At the ML-hybrid DFT (HSE06) level, Cu$_{5}$Se$_{4}$S$_{3}$ (P1, triclinic) shows an estimated band gap of 0.00 eV.

According to ML-hybrid DFT (HSE06), monoclinic In<sub>3</sub>NdTe<sub>6</sub>Y<sub>2</sub> (No. 6) (remark: 4f levels left out) has an estimated band gap of 0.34 eV.

At the ML-hybrid DFT (HSE06) level, LiTlCl$_{6}$ (C2, monoclinic) shows an estimated band gap of 2.84 eV.

According to ML-HSEsol, Sr3Lu3ScSi2O13 (P-1) has an estimated band gap of 6.19 eV.

At the ML-GW (G0W0@r²SCAN) level, Sr$_{3}$MgNb$_{2}$O$_{9}$ (P$\bar{3}$m1, trigonal) shows an estimated band gap of 4.81 eV.

At the ML-hybrid DFT (HSE06) level, AgNaPrTaO$_{5}$ (C2/c, monoclinic) (remark: 4f levels left out) shows an estimated band gap of 3.80 eV.

At the ML-hybrid DFT (HSE06) level, NaCa$_{2}$IrO$_{6}$ (P$\bar{6}$, hexagonal) shows an estimated band gap of 0.83 eV.

At the ML-hybrid DFT (HSE06) level, Ac$_{2}$Gd$_{2}$Sn$_{2}$O$_{9}$F$_{2}$ (Ibca, orthorhombic) shows an estimated band gap of 4.42 eV.

At the ML-hybrid DFT (HSE06) level, NbV$_{2}$Se$_{4}$S$_{2}$ (P3m1, trigonal) shows an estimated band gap of 0.00 eV.

According to ML-hybrid DFT (HSE06), Cu2Si2O5 (Aea2) has an estimated band gap of 3.44 eV.

According to ML-HSE06 with spin-orbit coupling, Al2CuSi2Sb4PbS12 (I-4m2) has an estimated band gap of 1.30 eV.

According to ML-hybrid DFT (HSE06), Rb2Si3Au3Cl18F4 (R3m) has an estimated band gap of 0.39 eV.

At the ML-DD-RSH-CAM with spin-orbit coupling level, La$_{2}$Y$_{4}$U$_{3}$S$_{15}$ (P1, triclinic) shows an estimated band gap of 1.97 eV.

At the ML-hybrid DFT (HSE06) level, SrNb2O5 (Cmcm) shows an estimated band gap of 0.06 eV.

At the ML-hybrid DFT (HSE06) level, Mg$_{2}$Te$_{3}$O$_{8}$ (Amm2, orthorhombic) shows an estimated band gap of 4.16 eV.

At the ML-evGW0 level, Li$_{2}$Y$_{2}$PaS$_{6}$ (C2/m, monoclinic) shows an estimated band gap of 1.66 eV.

According to ML-hybrid DFT (HSE06), PbCd3F8 (Pm-3m) has an estimated band gap of 4.82 eV.

At the ML-hybrid DFT (HSE06) level, CsThBSe$_{4}$ (P2$_{1}$/c, monoclinic) shows an estimated band gap of 2.67 eV.

At the ML-hybrid DFT (HSE06) level, Li$_{11}$AuMo$_{6}$O$_{24}$ (P1, triclinic) shows an estimated band gap of 3.80 eV.

According to ML-hybrid DFT (HSE06), MgSc$_{2}$CdB$_{2}$O$_{8}$ (Cmc2$_{1}$, orthorhombic) has an estimated band gap of 5.16 eV.

At the ML-hybrid DFT (HSE06) level, PrZn$_{3}$MoN$_{5}$ (P1, triclinic) (remark: 4f levels left out) shows an estimated band gap of 2.50 eV.

At the ML-hybrid DFT (HSE06) level, Sm$_{2}$BiTe (R$\bar{3}$m, rhombohedral) (remark: 4f levels left out) shows an estimated band gap of 0.00 eV.

According to ML-hybrid DFT (HSE06), Sr$_{6}$Sn$_{2}$As (P2$_{1}$/c, monoclinic) has an estimated band gap of 0.05 eV.

At the ML-hybrid DFT (HSE06) level, Sr$_{2}$OSe (P4/nmm, tetragonal) shows an estimated band gap of 3.35 eV.